Surrogate-model predictions

Within ML-estimated r²SCAN+rVV10, cubic zirconia(111) with a cesium hexafluorogermanate (111) overlayer is found to have a work of separation of 0.25 J/m².
P63/mmc Ru(10-11) on P-31m Ta2N(0001) was studied in ML-estimated r²SCAN+rVV10, where its work of separation equals 6.91 J/m².